Surrogate-model predictions

crystal  symmetry  case  functional  remark  result
wurtzite AlN  P63mc  phosphorus atom occupying a nitrogen site beside arsenic substituting for nitrogen  ML-estimated HSE06  -  binding energy (positive if they attract) (As_N(+1) + P_N(0) → As_N–P_N(+1)) 0.55 eV
4H-SiC  -  substitutional Ag on the Si sublattice next to a Si vacancy  ML-predicted HSE06  -  complex binding energy with E_F at mid-gap 1.2 eV
HfO2  Pca21  aluminum replacing a hafnium atom next to interstitial iron  surrogate HSE06  -  neutral binding energy 3.54 eV
monoclinic ZrO2  P21/c  La on Zr's site next to Li on Zr's site  estimated HSE06  shallow levels aren't counted  E(-1/-2) − E_VBM 1.39 eV
fluorite CaF2  -  Na on Ca's site next to Sc on Ca's site  ML-HSE06  shallow levels aren't counted  transition level above valence band (+1/0) 0.88 eV
cubic Sc2O3  Ia-3  Te at an O site next to a Be interstitial  surrogate HSE06  -  binding energy (positive if they attract) (Fermi level at mid-gap) 0.47 eV
HfZrO4  Pc  Hf on O's site next to interstitial Mn, an ordered alloy  estimated HSE06  shallow levels aren't counted  E_C − ε(+8/+5) 3.54 eV
crystalline InGaZnO4, with Ga and Zn ordered in rows  -  nearest-neighbor pair of the zinc vacancy and a zinc atom occupying an indium site  surrogate HSE06  shallow levels aren't counted  0/-2 ionization level above the VBM 1.58 eV
α-GaN  -  single Ca atom replacing Ga in the first coordination shell of one N atom in an interstitial position  surrogate HSE06  shallow levels aren't counted  CBM-referenced depth of ε(+1/0) 2.24 eV
HfSiO4  I41/amd  Zr on Si's site next to interstitial F  ML-estimated HSE06  -  charge-conserving binding energy for Zr_Si(0) + F_i(0) → Zr_Si–F_i(0) 0.75 eV
bulk hexagonal BN  -  C_N substitutional defect and the Sb-on-B substitution on neighbouring sites  ML-HSE06  shallow levels aren't counted  transition level above valence band (0/-1) 3.89 eV
anatase TiO2  -  arsenic in place of one oxygen atom next to a Nb_Ti substitution  estimated HSE06  -  binding energy in the neutral charge state 1.41 eV
rutile SnO2  P42/mnm  Ni_i defect as a nearest neighbour of a single As atom replacing Sn  surrogate HSE06  -  pair binding energy at total charge +1 0.83 eV
α-Al2O3  -  nearest-neighbor pair of hafnium on the aluminum site and a calcium atom occupying an aluminum site  surrogate HSE06  -  binding energy (positive if they attract) (Ca_Al(-1) + Hf_Al(+1) → Ca_Al–Hf_Al(0)) 0.72 eV
2H-WS2  P63/mmc  Cl at a S site paired with interstitial Co  surrogate HSE06  -  binding energy (positive if they attract) (Cl_S(0) + Co_i(+1) → Cl_S–Co_i(+1)) 0.01 eV
silicon  -  single Sc atom replacing Si immediately neighbouring interstitial Na  surrogate HSE06  -  binding energy evaluated at the conduction band's bottom 0.71 eV
ceria (CeO2)  Fm-3m  P on O's site next to interstitial Co  ML-HSE06  shallow levels aren't counted  charge transition level (+8/+7) below the conduction band minimum 2.46 eV
GaP  F-43m  interstitial tantalum diffusion, zinc-blende, charge 0  ML-predicted HSE06  -  long-range migration barrier 1.74 eV
ZB InP  -  complex of a Si atom occupying an In site and W substituting for In  ML-estimated HSE06  -  binding energy (attraction positive) for Si_In(+1) + W_In(+1) → Si_In–W_In(+2) -0.18 eV
β-Ga2O3  -  Ga_i defect immediately neighbouring Re at a site normally held by Ga  ML-estimated HSE06  shallow levels aren't counted  +4/+3 thermodynamic level (from VBM) 1.98 eV
germanium  -  Ga_Ge-Cr_i pair  ML-HSE06  shallow levels aren't counted  transition level above valence band (+1/0) 0.41 eV
bixbyite In2O3  -  complex of a Cl_O substitution and substitutional Zn on the In sublattice  estimated HSE06  -  binding energy (Fermi level at the host's own trapped hole's level) 0.24 eV
bulk 2H-WSe2  -  substitutional Zn on the W site in the first coordination shell of the Al_W substitutional defect  surrogate HSE06  -  binding energy (positive if they attract) (Al_W(-1) + Zn_W(0) → Al_W–Zn_W(-1)) 0.62 eV
Y2O3  -  Nb_Y bound to a nearest-neighbour Y vacancy with charge -1, bixbyite  estimated r2SCAN  -  migration barrier 3.35 eV
low quartz (SiO2)  -  S on O's site next to interstitial Fe  surrogate HSE06  shallow levels aren't counted  +2/+1 level, VBM-referenced 1.7 eV
wurtzite ZnO  P63mc  Al substituting for Zn paired with a N_i interstitial  estimated HSE06  -  binding energy at E_F = mid-gap 0.51 eV
CuAu-I ordered InGaAs2  P-4m2  Na-on-Ga substitution adjacent to an extra F atom between lattice sites, an ordered alloy  ML-predicted HSE06  -  fixed-charge binding energy (q = -1) 1.01 eV
rutile GeO2  -  Mn on Ge's site next to Na on Ge's site  ML-HSE06  shallow levels aren't counted  -1/-2 charge-state transition energy above the VBM 1.62 eV
β-Si3N4  P63/m  nearest-neighbor pair of P in place of one Si atom and a La_Si substitution  ML-estimated HSE06  -  binding energy (positive if they attract) (La_Si(-1) + P_Si(-1) → La_Si–P_Si(-2)) 0.28 eV
diamond  -  extra Cr atom between lattice sites and Mg at a site normally held by C side by side  ML-predicted HSE06  -  binding energy of the pair in charge state +2 4.1 eV
rhombohedral LaAlO3  -  nearest-neighbour configuration of one B atom in place of a host La atom and the Fe-on-Al substitution  ML-HSE06  -  pair binding energy (B_La(0) + Fe_Al(0) → B_La–Fe_Al(0)) 0.36 eV
molybdenite (MoS2)  P63/mmc  Y-on-Mo substitution and the Ca_Mo substitutional defect on neighbouring sites  ML-estimated HSE06  -  binding energy in the neutral charge state 1.14 eV